Surrogate-model predictions for materials that may not exist.

[ML-r²SCAN+SOC] RbZrS₂F [P2₁/m]: VB spin-splitting coefficient α = 0.0000 eV Å
[ML-r²SCAN+SOC] K2Ba(TeO3)2 [R-3m]: VB spin-splitting coefficient α = 0.0000 eV Å
[ML-r²SCAN+SOC] NaInP₂Se₆ [Fdd2]: VB spin-splitting coefficient α = 0.1802 eV Å
[ML-r²SCAN+SOC] C₁₅H₁₀VF₂TeO [P1̄]: VB spin-splitting coefficient α = 0.0000 eV Å
[ML-r²SCAN+SOC] silver gold indium telluride (AgAuIn₁₀Te₁₆) [P4̄m2]: VB spin-splitting coefficient α = 0.2057 eV Å
[ML-r²SCAN+SOC] Be₃Sb₂O₆ [P222₁]: VB spin-splitting coefficient α = 0.1078 eV Å
[ML-r²SCAN+SOC] cesium rubidium bismuth oxide (Cs₂Rb₂Bi₂O₅) [Cm]: VB spin-splitting coefficient α = 0.1157 eV Å
[ML-r²SCAN+SOC] sodium lithium calcium fluoride (NaLiCaF₄) [Imma]: VB spin-splitting coefficient α = 0.0000 eV Å
[ML-r²SCAN+SOC] Tl2Pb2Ti2O7 [P-3m1]: VB spin-splitting coefficient α = 0.0000 eV Å
[ML-r²SCAN+SOC] CuAgSe4 [P2/c]: VB spin-splitting coefficient α = 0.0000 eV Å
[ML-r²SCAN+SOC] KAcSeS [Pmn2₁]: VB spin-splitting coefficient α = 0.0949 eV Å
[ML-r²SCAN+SOC] cesium potassium scandium fluoride (CsKSc₆F₂₀) [P2₁]: VB spin-splitting coefficient α = 0.0687 eV Å